Machine-learning estimates, not calculations

Within ML-estimated r²SCAN+rVV10, a film of R3̄m YOF(0001) on Fm3̄m SnTe(100) is found to have a work of separation of 0.3 J m⁻².
Within ML-estimated r²SCAN+rVV10, a film of Fm3̄m Ni(100) on Pnnm Pd₂B(101) is found to have a work of separation of 4 J m⁻².
Within ML-estimated r²SCAN+rVV10, a film of I4/mcm TlInTe₂(110) on I4/mmm Th₂N₂Te(101) is found to have a work of separation of 0.7 J m⁻².
Within ML-estimated r²SCAN+rVV10, Fm-3m YB12(100) on I4/mmm Pa(110) is found to have a work of separation of 4.5 J m⁻².
a film of Fddd TiSi₂(111) on P6₃/mmc Ti₃Al(101̄0) was studied in ML-estimated r²SCAN+rVV10, where its work of separation equals 3.9 J m⁻².
a film of I4/m Hf₅Te₄(110) on C2/m NbAs₂(001) was studied in ML-estimated r²SCAN+rVV10, where its work of separation equals 1.7 J m⁻².
Fm-3m Al(111) on Fm-3m Rh2P(111) was studied in ML-estimated r²SCAN+rVV10, where its work of separation equals 3.1 J m⁻².
Within ML-estimated r²SCAN+rVV10, Pm-3m K3OI(100) on P-42m AgIn5Se8(001) is found to have a work of separation of 0.8 J m⁻².